ML estimates:

When Bi2Hg2AcLi2Cs9As4 [Pc] is calculated with ML-r2SCAN and r2SCAN+rVV10, the high-frequency relative permittivity is 6.83. When a neutral Sr vacancy in SrZn7O8 [P3m1] (Sr-rich) is calculated with ML-DFT-r2SCAN, the formation energy is 7.58 eV.